palladium(001)/indium tantalate (010) interface by ML-r²SCAN+rVV10 (remark: this method failed a lab check) → W$_{sep}$ 1.41 J/m2
aluminum(111)/nickel disilicide (110) interface by ML-r²SCAN+rVV10 (remark: this method failed a lab check) → W$_{sep}$ 1.98 J/m2
Pd(001) on YTaO4(−111) (M′-fergusonite structure) by ML-r²SCAN+rVV10 (remark: this method failed a lab check) → W$_{sep}$ 1.12 J/m2
Mo(110) on Ni2B(112) (CuAl2 structure) by ML-r²SCAN+rVV10 (remark: this method failed a lab check) → W$_{sep}$ 4.84 J/m2
Ag(001) on NbN(001) (rock salt structure) by ML-r²SCAN+rVV10 (remark: this method failed a lab check) → W$_{sep}$ 1.54 J/m2
copper(001)/Al-terminated Ti$_{2}$AlC(0001) interface by ML-r²SCAN+rVV10 (remark: this method failed a lab check) → W$_{sep}$ 3.42 J/m2
bismuth(0001)/tantalum pentoxide (100) interface by ML-r²SCAN+rVV10 (remark: this method failed a lab check) → W$_{sep}$ 0.33 J/m2
In(101) on MoO3(100) (molybdite structure) by ML-r²SCAN+rVV10 (remark: this method failed a lab check) → W$_{sep}$ 0.72 J/m2
nickel(001)/Ti-terminated Ti$_{2}$AlN(0001) interface by ML-r²SCAN+rVV10 (remark: this method failed a lab check) → W$_{sep}$ 5.79 J/m2
sodium(110)/lithium tantalate (11−20) interface by ML-r²SCAN+rVV10 (remark: this method failed a lab check) → W$_{sep}$ 0.80 J/m2
Zn(0001) on IrSi(011) (MnP structure) by ML-r²SCAN+rVV10 (remark: this method failed a lab check) → W$_{sep}$ 1.90 J/m2
rhodium(111)/Zr-terminated calcium zirconate (010) interface by ML-r²SCAN+rVV10 (remark: this method failed a lab check) → W$_{sep}$ 1.70 J/m2
niobium(110)/yttrium orthosilicate (001) interface by ML-r²SCAN+rVV10 (remark: this method failed a lab check) → W$_{sep}$ 1.42 J/m2
tin(100)/TaN-terminated ditantalum nitride (−12−11) interface by ML-r²SCAN+rVV10 (remark: this method failed a lab check) → W$_{sep}$ 2.40 J/m2
osmium(0001)/diplatinum silicide (100) interface by ML-r²SCAN+rVV10 (remark: this method failed a lab check) → W$_{sep}$ 4.05 J/m2
tungsten(110)/SrO-terminated strontium titanate (001) interface by ML-r²SCAN+rVV10 (remark: this method failed a lab check) → W$_{sep}$ 1.15 J/m2
rhodium(111)/TaN-terminated ditantalum nitride (11−21) interface by ML-r²SCAN+rVV10 (remark: this method failed a lab check) → W$_{sep}$ 5.09 J/m2
rhodium(001)/B-terminated rhenium diboride (0001) interface by ML-r²SCAN+rVV10 (remark: this method failed a lab check) → W$_{sep}$ 4.37 J/m2
Ba(110) on LaScO3(100) (orthorhombic perovskite structure) by ML-r²SCAN+rVV10 (remark: this method failed a lab check) → W$_{sep}$ 0.93 J/m2
ruthenium(0001)/Y-terminated yttrium diboride (0001) interface by ML-r²SCAN+rVV10 (remark: this method failed a lab check) → W$_{sep}$ 3.97 J/m2
Rh(111) on Sn-ended Ti2SnC(0001) (211 MAX structure) by ML-r²SCAN+rVV10 (remark: this method failed a lab check) → W$_{sep}$ 3.71 J/m2
hafnium(0001)/calcium fluoride (110) interface by ML-r²SCAN+rVV10 (remark: this method failed a lab check) → W$_{sep}$ 0.87 J/m2
cobalt aluminide (110)/magnesium fluoride (110) interface by ML-r²SCAN+rVV10 (remark: this method failed a lab check) → W$_{sep}$ 0.53 J/m2
titanium aluminide (101)/magnesium tungstate (010) interface by ML-r²SCAN+rVV10 (remark: this method failed a lab check) → W$_{sep}$ 1.21 J/m2
palladium(111)/sodium fluoride (001) interface by ML-r²SCAN+rVV10 (remark: this method failed a lab check) → W$_{sep}$ 0.49 J/m2
tungsten(110)/lithium gallate (010) interface by ML-r²SCAN+rVV10 (remark: this method failed a lab check) → W$_{sep}$ 2.16 J/m2
Zn(0001) on BiOCl(001) (matlockite structure) by ML-r²SCAN+rVV10 (remark: this method failed a lab check) → W$_{sep}$ 0.33 J/m2
titanium(0001)/yttrium hexaboride (111) interface by ML-r²SCAN+rVV10 (remark: this method failed a lab check) → W$_{sep}$ 3.91 J/m2
potassium(110)/lithium tantalate (11−20) interface by ML-r²SCAN+rVV10 (remark: this method failed a lab check) → W$_{sep}$ 0.67 J/m2
molybdenum(110)/tungsten carbide-structured tantalum nitride (10−10) interface by ML-r²SCAN+rVV10 (remark: this method failed a lab check) → W$_{sep}$ 3.65 J/m2
sodium(110)/Pt-terminated PtCoO$_{2}$(0001) interface by ML-r²SCAN+rVV10 (remark: this method failed a lab check) → W$_{sep}$ 2.71 J/m2
hafnium(0001)/lithium metasilicate (100) interface by ML-r²SCAN+rVV10 (remark: this method failed a lab check) → W$_{sep}$ 0.91 J/m2